Surrogate-model predictions for real and hypothetical materials

Co$_2$Al$_4$O$_9$ (space group C2/m, #12); ML-r²SCAN shifted to the HSE06 gap; birefringence at 589 nm 0.079
PbAu3F9 (space group C2221); ML-r²SCAN shifted to the HSE06 gap; birefringence at 589 nm 0.56